These calculated values have been blurred a little, so none is exact

When S_C–Si_C in cubic diamond (carbon) is calculated with approximate HSE06, the binding energy E_b for (S_C–Si_C)^- formed from S_C^- + Si_C^0 (energy released on pairing) is -0.26 eV.
We ran approximate r²SCAN on Co interstitial migration in germanium (q=+1, unpaired electrons: 2) (remark: The search reached its limit of time before it had tried every likely hop, so a lower path is likelier than usual) and found that its migration energy (E_m) for three-dimensional transport is 0.34 eV.
When Ta on Hf's site next to Y on Zr's site in HfZrO4 (Pc) (an ordered alloy) is calculated with approximate HSE06, the binding energy E_b for neutral pair from neutral constituents (energy released on pairing) is 4.54 eV.
When S on N's site next to S on N's site in wurtzite AlN (P63mc) is calculated with approximate HSE06, the binding energy E_b for (S_N–S_N)^2+ formed from S_N^+ + S_N^+ (energy released on pairing) is -0.57 eV.
We ran approximate HSE06 on Sn interstitial migration in corundum aluminum(III) oxide (R-3c, rhombohedral) (q=0) (remark: In r2SCAN a form with the displaced host atom further from the guest, or the host further rearranged, lies up to 0.4 eV below the lowest compact form) and found that its migration energy (E_m) for three-dimensional transport is 2.27 eV.
When Ca_Ga–Li_Ga in monoclinic gallium sesquioxide is calculated with approximate HSE06, the binding energy E_b for E_F at midgap (energy released on pairing) is 0.12 eV.
We ran approximate HSE06 on Cl_O–N_O in m-zirconium(IV) oxide (remark: the host may rearrange around Cl_O–N_O(+2)) and found that its binding energy E_b for (Cl_O–N_O)^2+ formed from Cl_O^+ + N_O^+ (energy released on pairing) is 0.49 eV.
When As_Te–As_Te in cadmium(II) telluride is calculated with approximate HSE06 (remark: the host may rearrange around As_Te–As_Te(0)), the binding energy E_b for neutral pair from neutral constituents (energy released on pairing) is 0.81 eV.
When In_Ga–Mn_Ga in gallium mononitride is calculated with approximate HSE06, the (0/+) CTL below the CBM is 2.86 eV.
We ran approximate r²SCAN on He interstitial migration in wolfram and found that its migration energy (E_m) for three-dimensional transport is 0.11 eV.
When Ga_Si–Cu_i in alpha-quartz silicon(IV) oxide is calculated with approximate HSE06 (remark: the host may rearrange around Ga_Si–Cu_i(-2)), the (2-/0) CTL above the VBM is 6.56 eV.
When Be_Si–Be_Si in 4H-carborundum (P63mc, hexagonal) is calculated with approximate HSE06 (remark: Be_Si–Be_Si(-4) may not be converged; Be_Si–Be_Si can rearrange into a lower defect), the (4-/3-) CTL above the VBM is 2.27 eV.
When C_O–Si_Hf in m-hafnium(IV) oxide is calculated with approximate HSE06, the (3+/4+) CTL above the VBM is 2.55 eV.
When B_N–Vac_N in hexagonal boron nitride is calculated with approximate HSE06, the (0/+) CTL above the VBM is 2.53 eV.
We ran approximate HSE06 on N_O–Si_Hf in zircon-type hafnium(IV) silicate and found that its binding energy E_b for (N_O–Si_Hf)^3+ formed from N_O^3+ + Si_Hf^0 (energy released on pairing) is 4.65 eV.
We ran approximate HSE06 on a Vac_S center in 2H-moly disulfide and found that its (2-/-) CTL above the VBM is 1.17 eV.